Calculated results with some random noise added

approximate HSE06 gives the C_Si-V_N pair in beta-Si3N4 (remark: C_Si–v_N can rearrange into a lower defect) a binding energy of the pair in charge state -2 of 2.54 eV.
approximate HSE06 predicts that the Hf_Zr-V_O pair in monoclinic ZrO2 (P21/c) has a binding energy (positive if they attract) (between neutral defects) of 0.18 eV.
approximate HSE06 gives the Cd-on-Ga substitution adjacent to one Sc atom in place of a host Ga atom in wurtzite GaN a binding energy (positive if they attract) (Cd_Ga(0) + Sc_Ga(0) → Cd_Ga–Sc_Ga(0)) of 0.06 eV.
approximate r2SCAN predicts that migration of interstitial platinum in HfZrO4 (Pc) (ordered ferroelectric, charge +2) has a diffusion barrier (along [1 0 0]) of 1.75 eV.
approximate HSE06 predicts that a nearest-neighbor pair of an O atom at an interstitial site and interstitial F in 4H-SiC has a binding energy, neutral complex from neutral partners of 1.77 eV.
approximate HSE06 gives the H interstitial paired with a single O interstitial at nearest-neighbour distance in bixbyite Y2O3 a transition level above valence band (-1/-3) of 4.16 eV.
approximate HSE06 predicts that a La_Hf substitution next to titanium at a hafnium site in HfSiO4 (I41/amd) has a 0/-1 thermodynamic level (from VBM) of 0.21 eV.
approximate HSE06 predicts that In on Sn's site next to Zn on Sn's site in rutile SnO2 has an energy released by the reaction In_Sn(-1) + Zn_Sn(-1) → In_Sn–Zn_Sn(-2) of -0.03 eV.